Surrogate-model predictions

Calculations on hexagonal NbN (10-11) on top of tetragonal Ba2ZnN2 (001) with surrogate r²SCAN+rVV10 (remark: this method failed a lab check: work of separation) yield a work of separation of 1.85 J/m².
With surrogate r²SCAN+rVV10, we obtain for tetragonal ScVO4 (101) on top of tetragonal BaAu2O4 (112) a work of separation of 1.39 J/m².
With surrogate r²SCAN+rVV10, we obtain for Im-3m Ta(100) on C2/m NbSb2(10-1) a work of separation of 2.76 J/m².
Calculations on Fm-3m PbS(110) on Pnma LaYO3(001) with surrogate r²SCAN+rVV10 yield a work of separation of 1.13 J/m².
With surrogate r²SCAN+rVV10, we obtain for hexagonal Pt2Ge (10-10) on top of orthorhombic La3TaO7 (100) (remark: this method failed a lab check: work of separation) a work of separation of 0.94 J/m².
With surrogate r²SCAN+rVV10, we obtain for P42/mnm RuO2(101) on Fm-3m Pb(111) a work of separation of 1.13 J/m².
Calculations on hexagonal Ti5Si3 (10-10) on top of cubic LaMg2 (110) with surrogate r²SCAN+rVV10 yield a work of separation of 2.44 J/m².
Calculations on Fddd RuAl2(001) on P41212 TeO2(100) with surrogate r²SCAN+rVV10 yield a work of separation of 1.89 J/m².
With surrogate r²SCAN+rVV10, we obtain for fcc Rh (111) on top of tetragonal Hf3Te2 (001) a work of separation of 1.56 J/m².
Calculations on Pm-3m MgAu(111) on F-43m AlP(111)A with surrogate r²SCAN+rVV10 (remark: this method failed a lab check: work of separation) yield a work of separation of 1.61 J/m².
Calculations on fcc Pt (111) on top of cubic NiAl (110) with surrogate r²SCAN+rVV10 yield a work of separation of 4.33 J/m².
With surrogate r²SCAN+rVV10, we obtain for trigonal TiTe2 (0001) on top of cubic Ca (100) a work of separation of 1.64 J/m².
Calculations on orthorhombic Ba3P4 (010) on top of trigonal CaI2 (0001) with surrogate r²SCAN+rVV10 yield a work of separation of 0.25 J/m².
With surrogate r²SCAN+rVV10, we obtain for tetragonal NbP (001) on top of cubic LuPd (110) a work of separation of 3.45 J/m².
With surrogate r²SCAN+rVV10, we obtain for cubic ZrRu (111) on top of AlB2-type YSi2 (11-20) a work of separation of 3.9 J/m².
With surrogate r²SCAN+rVV10, we obtain for rhombohedral Bi (01-12) on top of orthorhombic ZnSb (010) (remark: this method failed a lab check: work of separation) a work of separation of 0.65 J/m².
With surrogate r²SCAN+rVV10, we obtain for tetragonal Zr3Te (100) on top of oP10-CrB4 (101) a work of separation of 3.4 J/m².
Calculations on orthorhombic CaTiO3 (100) on top of rhombohedral Bi2GeTe4 (0001) with surrogate r²SCAN+rVV10 yield a work of separation of 0.28 J/m².
Calculations on hexagonal Nb4AlC3 (0001) on top of tetragonal Ba4Sb2O (001) with surrogate r²SCAN+rVV10 (remark: this method failed a lab check: work of separation) yield a work of separation of 1.37 J/m².
With surrogate r²SCAN+rVV10, we obtain for hexagonal TaSi2 (0001) on top of trigonal Ni2In3 (01-11) a work of separation of 2.6 J/m².
With surrogate r²SCAN+rVV10, we obtain for P63/mmc Ru(0001) on Pm-3m NiAl(111) a work of separation of 4.18 J/m².
Calculations on R-3 NaBiO3(0001) on F-43m AlAs(110) with surrogate r²SCAN+rVV10 yield a work of separation of 0.76 J/m².
Calculations on the FeSi-structured CoSi (110)–Re (0001) interface with surrogate r²SCAN+rVV10 (remark: this method has passed no lab check, and failed one on pairs that react) yield a work of separation of 4.09 J/m².
Calculations on bcc Mo (110) on top of monoclinic TaAs2 (20-1) with surrogate r²SCAN+rVV10 yield a work of separation of 3.48 J/m².